At the ML-HSE06 + spin-orbit coupling level, InGaAs (81.25% In)/InAlP (12.5% In), coherently strained to (001)-oriented GaAs (remark: this method failed a lab check) shows a VBO (first layer relative to the second layer) of 1.10 eV. According to ML-HSE06 + spin-orbit coupling, Ge0.96875Sn0.03125/Si on Si0.71875Ge0.28125(001) (remark: this method failed a lab check) has a VBO (first layer relative to the second layer) of 0.99 eV. According to ML-HSE06 + spin-orbit coupling, InPSb (12.5% Sb)/Zn$_{0.1875}$Mg$_{0.8125}$S$_{0.5625}$Te$_{0.4375}$, coherently strained to (001)-oriented Zn$_{0.125}$Cd$_{0.875}$Te (remark: this method failed a lab check) has a VBO (first layer relative to the second layer) of 0.74 eV. At the ML-HSE06 + spin-orbit coupling level, GaAsSb (31.25% Sb)/Zn$_{0.75}$Cd$_{0.25}$S$_{0.375}$Se$_{0.625}$, coherently strained to (001)-oriented GaAs (remark: this method failed a lab check) shows a VBO (first layer relative to the second layer) of 1.51 eV. At the ML-HSE06 + spin-orbit coupling level, In$_{0.3125}$Al$_{0.6875}$As$_{0.375}$P$_{0.625}$/In$_{0.375}$Al$_{0.5625}$Ga$_{0.0625}$As$_{0.9375}$P$_{0.0625}$, coherently strained to (001)-oriented InP (remark: this method failed a lab check) shows a VBO (first layer relative to the second layer) of -0.16 eV. At the ML-HSE06 + spin-orbit coupling level, Al0.1875Ga0.8125N/In0.3125Al0.625Ga0.0625N on AlN(0001) (remark: this method failed a lab check) shows a VBO (first layer relative to the second layer) of -0.23 eV. At the ML-HSE06 + spin-orbit coupling level, In0.1875Al0.1875Ga0.625As0.5Sb0.5/In0.25Ga0.75As0.625Sb0.375 on GaSb(001) (remark: this method failed a lab check) shows a VBO (first layer relative to the second layer) of -0.08 eV. According to ML-HSE06 + spin-orbit coupling, GaN/MgZnO (18.75% Mg), coherently strained to (10−10)-oriented GaN (remark: this method failed a lab check) has a VBO (first layer relative to the second layer) of 0.11 eV. At the ML-HSE06 + spin-orbit coupling level, InP/In$_{0.3125}$Ga$_{0.6875}$As$_{0.9375}$P$_{0.0625}$, coherently strained to (001)-oriented GaAs (remark: this method failed a lab check) shows a VBO (first layer relative to the second layer) of -0.39 eV. At the ML-HSE06 + spin-orbit coupling level, SiGe (75% Ge)/SiGe (53.125% Ge), coherently strained to (001)-oriented GaAs (remark: this method failed a lab check) shows a VBO (first layer relative to the second layer) of 0.13 eV. According to ML-HSE06 + spin-orbit coupling, InAlP (62.5% In)/In$_{0.6875}$Ga$_{0.3125}$As$_{0.5}$P$_{0.5}$, coherently strained to (001)-oriented GaSb (remark: this method failed a lab check) has a VBO (first layer relative to the second layer) of -0.28 eV. According to ML-HSE06 + spin-orbit coupling, AlP/Al0.6875Ga0.3125As0.4375P0.5625 on Al0.8125Ga0.1875P(001) (remark: this method failed a lab check) has a VBO (first layer relative to the second layer) of -0.56 eV. At the ML-HSE06 + spin-orbit coupling level, Al0.8125Ga0.1875N/In0.125Ga0.875N on InN(10−10) (remark: this method failed a lab check) shows a VBO (first layer relative to the second layer) of -0.32 eV. According to ML-HSE06 + spin-orbit coupling, ZnCdSe (68.75% Zn)/Zn$_{0.3125}$Cd$_{0.5625}$Mg$_{0.125}$S, coherently strained to (001)-oriented Zn$_{0.75}$Cd$_{0.25}$Se (remark: this method failed a lab check) has a VBO (first layer relative to the second layer) of 0.68 eV. At the ML-HSE06 + spin-orbit coupling level, In$_{0.5}$Ga$_{0.5}$As$_{0.5}$Sb$_{0.5}$/In$_{0.75}$Ga$_{0.25}$As$_{0.3125}$P$_{0.6875}$, coherently strained to (001)-oriented GaAs (remark: this method failed a lab check) shows a VBO (first layer relative to the second layer) of 0.95 eV. According to ML-HSE06 + spin-orbit coupling, AlGaAs (75% Al)/Al$_{0.6875}$Ga$_{0.3125}$As$_{0.1875}$P$_{0.8125}$, coherently strained to (001)-oriented GaAs (remark: this method failed a lab check) has a VBO (first layer relative to the second layer) of 0.22 eV. According to ML-HSE06 + spin-orbit coupling, AlAs0.9375P0.0625/In0.875Al0.125P on InP(001) (remark: this method failed a lab check) has a VBO (first layer relative to the second layer) of 0.11 eV. According to ML-HSE06 + spin-orbit coupling, In$_{0.75}$Al$_{0.1875}$Ga$_{0.0625}$As/CdTe, coherently strained to (001)-oriented In$_{0.625}$Al$_{0.375}$Sb (remark: this method failed a lab check) has a VBO (first layer relative to the second layer) of 0.27 eV. At the ML-HSE06 + spin-orbit coupling level, SiGe (53.125% Ge)/SiGe (50% Ge), coherently strained to (001)-oriented InP (remark: this method failed a lab check) shows a VBO (first layer relative to the second layer) of 0.02 eV. At the ML-HSE06 + spin-orbit coupling level, InAlAs (81.25% In)/In$_{0.0625}$Al$_{0.9375}$As$_{0.5625}$Sb$_{0.4375}$, coherently strained to (001)-oriented InP (remark: this method failed a lab check) shows a VBO (first layer relative to the second layer) of 0.01 eV. According to ML-HSE06 + spin-orbit coupling, In0.25Ga0.75As/Si0.875Ge0.125 on Si(001) (remark: this method failed a lab check) has a VBO (first layer relative to the second layer) of 0.50 eV. According to ML-HSE06 + spin-orbit coupling, AlAsP (12.5% P)/Ge, coherently strained to (001)-oriented ZnS$_{0.875}$Se$_{0.125}$ (remark: this method failed a lab check) has a VBO (first layer relative to the second layer) of -1.40 eV. At the ML-HSE06 + spin-orbit coupling level, AlP0.0625Sb0.9375/In0.0625Al0.8125Ga0.125As0.625Sb0.375 on GaSb(001) (remark: this method failed a lab check) shows a VBO (first layer relative to the second layer) of 0.06 eV. At the ML-HSE06 + spin-orbit coupling level, AlSb/Al$_{0.9375}$Ga$_{0.0625}$As$_{0.3125}$Sb$_{0.6875}$, coherently strained to (001)-oriented InAs (remark: this method failed a lab check) shows a VBO (first layer relative to the second layer) of 0.12 eV. At the ML-HSE06 + spin-orbit coupling level, In0.3125Al0.6875N/In0.1875Al0.125Ga0.6875N on AlN(0001) (remark: this method failed a lab check) shows a VBO (first layer relative to the second layer) of -0.13 eV. At the ML-HSE06 + spin-orbit coupling level, SiGe (62.5% Ge)/SiGe (84.375% Ge), coherently strained to (001)-oriented Si (remark: this method failed a lab check) shows a VBO (first layer relative to the second layer) of -0.23 eV. According to ML-HSE06 + spin-orbit coupling, AlGaP (50% Al)/AlGaP (12.5% Al), coherently strained to (001)-oriented GaAs$_{0.1875}$P$_{0.8125}$ (remark: this method failed a lab check) has a VBO (first layer relative to the second layer) of -0.24 eV. According to ML-HSE06 + spin-orbit coupling, MgS$_{0.125}$Se$_{0.625}$Te$_{0.25}$/In$_{0.125}$Al$_{0.625}$Ga$_{0.25}$As$_{0.5}$Sb$_{0.5}$, coherently strained to (001)-oriented InP (remark: this method failed a lab check) has a VBO (first layer relative to the second layer) of -1.45 eV. At the ML-HSE06 + spin-orbit coupling level, InGaAs (75% In)/In$_{0.5625}$Al$_{0.125}$Ga$_{0.3125}$As, coherently strained to (001)-oriented InP (remark: this method failed a lab check) shows a VBO (first layer relative to the second layer) of 0.13 eV. According to ML-HSE06 + spin-orbit coupling, In$_{0.125}$Al$_{0.0625}$Ga$_{0.8125}$As$_{0.75}$Sb$_{0.25}$/Al$_{0.125}$Ga$_{0.875}$As$_{0.5625}$Sb$_{0.4375}$, coherently strained to (001)-oriented GaAs$_{0.6875}$Sb$_{0.3125}$ (remark: this method failed a lab check) has a VBO (first layer relative to the second layer) of -0.11 eV. At the ML-HSE06 + spin-orbit coupling level, SiGe (18.75% Ge)/Si, coherently strained to (001)-oriented Si$_{0.5}$Ge$_{0.5}$ (remark: this method failed a lab check) shows a VBO (first layer relative to the second layer) of 0.09 eV. At the ML-HSE06 + spin-orbit coupling level, Si0.71875Ge0.28125/Si on Si0.28125Ge0.71875(110) (remark: this method failed a lab check) shows a VBO (first layer relative to the second layer) of 0.15 eV.